Formula; Symmetry; System; Method; Result
Zr4Ir2N; I4mm; V(N)^0, N-rich; ML-r2SCAN; defect formation enthalpy ΔHf 3.88 eV
Zn2BSbN4; Pc; -; ML-r2SCAN; high-frequency dielectric constant 6.08